Surrogate-model predictions

Rb₂PbCl₆(111) (Fm-3m) covered by CdBr₂(0001) (P6₃mc); ML-predicted r2SCAN+rVV10; work of interfacial separation: 0.19 J/m^2
Cu₂ZnSnSe₄(100) (I-4) covered by LaCuOS(001) (P4/nmm); ML-predicted r2SCAN+rVV10; work of interfacial separation: 0.9 J/m^2
BaZrN₂(001) (P4/nmm) covered by Cu₃Au(100) (Pm-3m); ML-predicted r2SCAN+rVV10 (remark: this method failed a lab check: work of separation); work of interfacial separation: 1.06 J/m^2
Bi(0001) deposited on KBr(001) (rock salt structure); ML-predicted r2SCAN+rVV10 (remark: this method failed a lab check: a work of adhesion's change between two substrates); work of separation (WoS): 0.24 J/m^2
Pm-3n W(110) on Fd-3m SrPd2(111); ML-predicted r2SCAN+rVV10; work of interfacial separation: 2.68 J/m^2
NbB₂(0001) (P6/mmm) covered by In(101) (I4/mmm); ML-predicted r2SCAN+rVV10; work of interfacial separation: 3.35 J/m^2
Au(111) (Fm-3m) covered by Pt₂Si(101) (I4/mmm); ML-predicted r2SCAN+rVV10; work of interfacial separation: 2.33 J/m^2
P63/mmc Zr(0001) on P63/mmc V2AlC(0001); ML-predicted r2SCAN+rVV10; work of interfacial separation: 4.38 J/m^2
V₂B₃(010) (Cmcm) covered by LaSn₃(100) (Pm-3m); ML-predicted r2SCAN+rVV10; work of interfacial separation: 3.26 J/m^2
HoAs(100) (Fm-3m) covered by Ta₂Si(101) (I4/mcm); ML-predicted r2SCAN+rVV10; work of interfacial separation: 2.09 J/m^2
Co₂FeSi(111) (Fm-3m) covered by ScAl₃(100) (Pm-3m); ML-predicted r2SCAN+rVV10; work of interfacial separation: 4.65 J/m^2
MgF₂(110) (P4₂/mnm) covered by Cu₂SnTe₃(010) (Imm2); ML-predicted r2SCAN+rVV10 (remark: this method failed a lab check: work of separation); work of interfacial separation: 0.22 J/m^2
Pt₂Si₃(0001) (P6₃/mmc) covered by Co₂AlSi₂(01-11) (P-3m1); ML-predicted r2SCAN+rVV10; work of interfacial separation: 2.65 J/m^2
Cu(110) (Fm-3m) covered by MnIr(101) (P4/mmm); ML-predicted r2SCAN+rVV10; work of interfacial separation: 3.31 J/m^2
Ca₂SnO₄(010) (Pbam) covered by TlErS₂(0001) (R-3m); ML-predicted r2SCAN+rVV10; work of interfacial separation: 0.47 J/m^2
HfSe₃(001) (P2₁/m) covered by MoP(10-10) (P-6m2); ML-predicted r2SCAN+rVV10 (remark: this method failed a lab check: work of separation); work of interfacial separation: 0.47 J/m^2
BaSnO₃(100) (Pm-3m) covered by Al(110) (Fm-3m); ML-predicted r2SCAN+rVV10 (remark: this method failed a lab check: work of separation); work of interfacial separation: 1.98 J/m^2
C2/m TaSb2(20-1) on F-43m InAs(110); ML-predicted r2SCAN+rVV10 (remark: this method failed a lab check: work of separation); work of interfacial separation: 0.66 J/m^2
ScB₂(11-20) (P6/mmm) covered by Co₂Si(101) (Pnma); ML-predicted r2SCAN+rVV10; work of interfacial separation: 4.74 J/m^2
Ni(001) deposited on TiO₂(100) (rutile structure); ML-predicted r2SCAN+rVV10 (remark: this method failed a lab check: a work of adhesion's change between two substrates); work of separation (WoS): 1.46 J/m^2
CdAs₂O₆(10-10) (P-31m) covered by Y₂Ti₂O₇(100) (Fd-3m); ML-predicted r2SCAN+rVV10; work of interfacial separation: 1.73 J/m^2
Cu₂ZnGeS₄(103) (I-42m) covered by Cu₂SiS₃(010) (Cc); ML-predicted r2SCAN+rVV10; work of interfacial separation: 0.77 J/m^2
Zr₂InN(0001) (P6₃/mmc) covered by Ti₂GaN(10-10) (P6₃/mmc); ML-predicted r2SCAN+rVV10; work of interfacial separation: 2.04 J/m^2
GeO₂(10-11) (P3₁21) covered by BaSnF₆(01-12) (R-3); ML-predicted r2SCAN+rVV10; work of interfacial separation: 1.09 J/m^2
La(001) on TiSi2(111) (C54 structure); ML-predicted r2SCAN+rVV10 (remark: this method has passed no lab check, and failed one on pairs that react); work of separation (WoS): 2.65 J/m^2
P213 PdGa(111) on P-3m1 La2O2Se(0001); ML-predicted r2SCAN+rVV10 (remark: this method failed a lab check: work of separation); work of interfacial separation: 1.29 J/m^2
Mo₃B₂(201) (P4/mbm) covered by NbB₂(10-11) (P6/mmm); ML-predicted r2SCAN+rVV10; work of interfacial separation: 4.49 J/m^2
Fd-3m LaRu2(111) on P42/nmc Nb4O5(100); ML-predicted r2SCAN+rVV10; work of interfacial separation: 3.58 J/m^2
Cr(110) deposited on Si-terminated CoSi(111) (FeSi structure); ML-predicted r2SCAN+rVV10 (remark: this method has passed no lab check, and failed one on pairs that react); work of separation (WoS): 3.93 J/m^2
Fm-3m Au(110) on P6222 NbSi2(0001); ML-predicted r2SCAN+rVV10; work of interfacial separation: 2.99 J/m^2
InTe(100) (Fm-3m) covered by Ta₄AlC₃(0001) (P6₃/mmc); ML-predicted r2SCAN+rVV10; work of interfacial separation: 2.34 J/m^2
R-3c Ni3C(11-23) on C2/c LuNbO4(010); ML-predicted r2SCAN+rVV10 (remark: this method failed a lab check: work of separation); work of interfacial separation: 1.04 J/m^2